ML estimates for materials that may not exist.

## Ge(SeO3)2 (Pa-3), Sb substitutional on Ge (SbGe)
ML-r2SCAN with HSE06 band edges results
remark: further charges may be stable
(-1/0) CTL above the VBM: 4.12 eV